Machine-learning estimates, not calculations

| Crystal | Method | Remark | Result |
|---|---|---|---|
| film of Fm-3m CaS(100) on C2/c NdB3O6(10-1) | ML-estimated r2SCAN+rVV10 | - | work of separation per unit area 0.6 J m-2 |
| film of I4/mcm Nb5Si3(110) on Fm-3m ZrN(100) | ML-estimated r2SCAN+rVV10 | - | work of separation per unit area 2.5 J m-2 |
| Fm-3m TiN(100) on P213 CoSi(110) | ML-estimated r2SCAN+rVV10 | - | work of separation per unit area 1.72 J m-2 |
| film of Pm-3n Mo3Ga(110) on Pm-3m PrCd(111) | ML-estimated r2SCAN+rVV10 | - | work of separation per unit area 3.16 J m-2 |
| δ-MoN-structured MoN(10−10)/Pt(001) interface | ML-estimated r2SCAN+rVV10 | this method has passed no lab check, and failed one on pairs that react | interface separation energy 3.39 J m-2 |
| film of Cmcm Gd3NbO7(010) on Cmc2_1 Ge2ON2(110) | ML-estimated r2SCAN+rVV10 | - | work of separation per unit area 1.6 J m-2 |
| rock salt-structured BaO(110)/Mg(0001) interface | ML-estimated r2SCAN+rVV10 | this method failed a lab check: a work of adhesion's change between two substrates | interface separation energy 1.07 J m-2 |
| film of P6_3/mmc Ru2B3(10-12) on P4/mmm TaRu(101) | ML-estimated r2SCAN+rVV10 | - | work of separation per unit area 5.46 J m-2 |
| film of Fm-3m Au(100) on Fm-3m Pt(100) | ML-estimated r2SCAN+rVV10 | - | work of separation per unit area 3.37 J m-2 |
| film of Pm-3m YbPd(110) on R-3c Al2O3(01-12) | ML-estimated r2SCAN+rVV10 | this method failed a lab check: work of separation | work of separation per unit area 1.57 J m-2 |
| film of Fm-3m Au(100) on Fm-3m KCl(110) | ML-estimated r2SCAN+rVV10 | this method failed a lab check: work of separation | work of separation per unit area 0.43 J m-2 |
| film of Pa-3 CuS2(110) on I-42d CuInSe2(110) | ML-estimated r2SCAN+rVV10 | this method failed a lab check: work of separation | work of separation per unit area 0.87 J m-2 |
| film of P-3m1 PdTe2(0001) on Pm-3m FeNi3(100) | ML-estimated r2SCAN+rVV10 | - | work of separation per unit area 2.4 J m-2 |
| film of P6_3/m Ba4Ta2O9(0001) on P6_3/mmc K3Sb(0001) | ML-estimated r2SCAN+rVV10 | - | work of separation per unit area 0.8 J m-2 |
| film of Im-3m W(100) on R3m RbIO3(11-20) | ML-estimated r2SCAN+rVV10 | this method failed a lab check: work of separation | work of separation per unit area 4.16 J m-2 |
| film of P6_3/mmc Ti2AlC(0001) on P6_3/m Nb3Te4(10-10) | ML-estimated r2SCAN+rVV10 | - | work of separation per unit area 2.43 J m-2 |
| film of Pm-3m SrHg(100) on I-42d CdSnAs2(100) | ML-estimated r2SCAN+rVV10 | this method failed a lab check: work of separation | work of separation per unit area 1.5 J m-2 |
| antifluorite-structured Na2O(111)/Os(0001) interface | ML-estimated r2SCAN+rVV10 | this method failed a lab check: a work of adhesion's change between two substrates | interface separation energy 0.75 J m-2 |
| film of R-3m Ti8C5(01-12) on Fm-3m TaN(100) | ML-estimated r2SCAN+rVV10 | - | work of separation per unit area 4.71 J m-2 |
| film of Fm-3m HfC(100) on Fm-3m Pd(100) | ML-estimated r2SCAN+rVV10 | - | work of separation per unit area 3.22 J m-2 |
| film of Pm-3m LaZn(100) on P-62m Pt2Ge(11-21) | ML-estimated r2SCAN+rVV10 | - | work of separation per unit area 3.4 J m-2 |
| film of Fm-3m NbC(100) on P-4m2 InGaSb2(100) [zincblende (110)] | ML-estimated r2SCAN+rVV10 | this method failed a lab check: work of separation | work of separation per unit area 0.69 J m-2 |
| film of P4_2/mnm SnO2(100) on Cmc2_1 Si2N2O(110) | ML-estimated r2SCAN+rVV10 | - | work of separation per unit area 2.09 J m-2 |
| film of I4/mcm Fe2B(101) on P6_3/mmc TaS2(0001) | ML-estimated r2SCAN+rVV10 | - | work of separation per unit area 1.38 J m-2 |